Estimates, from a fitted model

Columns: ML-estimated energy gap [electron volts]; ML-estimated static relative permittivity
Al₀.₉₈In₀.₀₂P: 2.49, 9.8
SrBi2La4S10: 1.57, 39.4
MnLaAgS₃: 2.08, 17.4
GdYbO₃: 4.27, 20.8
Al₃Y₂Rb₃O₉: 5.73, 10.5
TiCo₀.₆Pb₀.₄O₃ (R3̄): 2.13, 44.4
InSmSr₂S₅ (Cmc2₁): 2.84, 15.9
InZnCsS₃: 3.26, 8.8
Cu3Br0.02N0.98O0.396: 1.64, 10.9
Bi₂Se₂.₉₄S₀.₀₆: 0.42, 94
P2MoO6: 3.18, 7.1
EuIn₂Si₄Ir₄: 0.31, 29.4
Ni0.6Co0.4Sb2O4: 2.43, 11.1
Sc0.5V0.5N0.81O0.16: 0.59, 20.6
VCl₂.₂₅Br₀.₇₅: 1.94, 5.5
Ba₃Te₂Sb₂: 0.72, 16.7